Surrogate-model predictions

- monoclinic HfO2 (P21/c, No. 14), lanthanum atom occupying a hafnium lattice site next to interstitial oxygen: surrogate HSE06 pair binding energy (energy released on pairing) for La_{Hf}′ + O_{i}^{×} -> (La_{Hf}–O_{i})′ 0.58 eV
- diamond cubic Si (Fd-3m), interstitial Cl next to interstitial Cr: ML-HSE06 pair binding energy (energy released on pairing) for Cl_{i}^{×} + Cr_{i}^{×} -> (Cl_{i}–Cr_{i})^{×} 1.07 eV
- 4H-SiC (P63mc), vacancy of C next to interstitial Li: ML-HSE06 pair binding energy (energy released on pairing) for V_{C}^{×} + Li_{i}^{•} -> (V_{C}–Li_{i})^{•} 1.48 eV
- zinc blende GaAs, lithium atom occupying a gallium lattice site next to a selenium atom occupying an arsenic lattice site: ML-estimated HSE06 pair binding energy (energy released on pairing) for Li_{Ga}′′ + Se_{As}^{•} -> (Li_{Ga}–Se_{As})′ 1.08 eV
- hcp Ru, vacancy-assisted diffusion of substitutional cadmium on ruthenium sites: ML-predicted r2SCAN migration barrier 2.47 eV
- cubic ZnTe, beryllium atom occupying a zinc lattice site next to a carbon atom occupying a tellurium lattice site: ML-estimated HSE06 pair binding energy (energy released on pairing) for Fermi energy at the valence band edge 0 eV
- ordered Hf0.5Zr0.5O2 (Pc, No. 7), scandium atom occupying a zirconium lattice site next to an interstitial manganese atom, ordered alloy structure: estimated HSE06 (remark: shallow levels aren't counted) (+2/+1) thermodynamic transition level above the valence band edge 2.35 eV
- hexagonal BN, iron atom occupying a boron lattice site next to an interstitial chromium atom: ML-estimated HSE06 pair binding energy (energy released on pairing) for Fe_{B}′ + Cr_{i}^{•} -> (Fe_{B}–Cr_{i})^{×} 2.54 eV
- wurtzite GaN (P63mc), Cl on N's site next to interstitial H: estimated HSE06 pair binding energy (energy released on pairing) for Cl_{N}^{••} + H_{i}^{•} -> (Cl_{N}–H_{i})^{•••} -0.79 eV
- bixbyite In2O3 (Ia-3), Ca on In's site next to Ga on In's site: estimated HSE06 pair binding energy (energy released on pairing) for Fermi level at the host's own trapped hole's level 0.3 eV
- B1 MgO, cadmium atom occupying a magnesium lattice site next to a zinc atom occupying a magnesium lattice site: estimated HSE06 pair binding energy (energy released on pairing) for neutral pair from neutral constituents 0.09 eV
- low quartz (SiO2), niobium atom occupying a silicon lattice site next to an interstitial sodium atom: ML-predicted HSE06 (remark: shallow levels aren't counted) (0/-2) thermodynamic transition level above the valence band edge 7.38 eV
- diamond-cubic Ge (Fd-3m), N on Ge's site next to interstitial C: ML-estimated HSE06 pair binding energy (energy released on pairing) for N_{Ge}′ + C_{i}^{×} -> (N_{Ge}–C_{i})′ 2.57 eV
- diamond (C), substitutional beryllium next to substitutional chlorine: ML-HSE06 (remark: shallow levels aren't counted) (+1/0) thermodynamic transition level above the valence band edge 2.34 eV
- beta-Ga2O3, nitrogen atom occupying an oxygen lattice site next to an interstitial carbon atom: ML-HSE06 pair binding energy (energy released on pairing) for N_{O}′ + C_{i}^{×} -> (N_{O}–C_{i})′ 0.66 eV
- rutile TiO2 (P42/mnm, No. 136), boron atom occupying a titanium lattice site next to an oxygen-site vacancy: ML-estimated HSE06 pair binding energy (energy released on pairing) for neutral pair from neutral constituents 3.04 eV
- zinc blende BAs, interstitial cobalt atom next to an interstitial sodium atom: ML-HSE06 (remark: shallow levels aren't counted) (+2/+1) thermodynamic transition level above the valence band edge 1.02 eV
- zinc-blende ZnSe (F-43m), Be on Zn's site next to In on Zn's site: ML-predicted HSE06 pair binding energy (energy released on pairing) for neutral pair from neutral constituents 0.1 eV
- monoclinic ZrO2 (P21/c), Si on Zr's site next to interstitial Li: surrogate HSE06 pair binding energy (energy released on pairing) for Si_{Zr}′′ + Li_{i}^{•} -> (Si_{Zr}–Li_{i})′ 1.26 eV
- α-quartz GeO2, carbon diffusing interstitially, net charge 0: surrogate HSE06 migration barrier 2.3 eV
- 2H-MoS2 (P63/mmc), Na on Mo's site next to Sr on Mo's site: estimated HSE06 pair binding energy (energy released on pairing) for Na_{Mo}′ + Sr_{Mo}^{×} + h⁺ -> (Na_{Mo}–Sr_{Mo})^{×} 2.12 eV
- 2H-WSe2, niobium atom occupying a tungsten lattice site next to a scandium atom occupying a tungsten lattice site: ML-predicted HSE06 pair binding energy (energy released on pairing) for Nb_{W}′ + Sc_{W}′′ -> (Nb_{W}–Sc_{W})′′′ -0.95 eV
- rock salt TiC, fluorine diffusing interstitially: ML-r2SCAN migration barrier 2.23 eV
- InGaZnO4 (P2/m), P on Ga's site next to P on Zn's site, an ordered alloy: surrogate HSE06 (remark: shallow levels aren't counted) (+5/+3) thermodynamic transition level above the valence band edge 1.71 eV